Surrogate-model predictions

- film of orthorhombic Co2Si(001) on hexagonal LaGa2(0001): ML-predicted r²SCAN+rVV10 work of separation 3.23 J/m²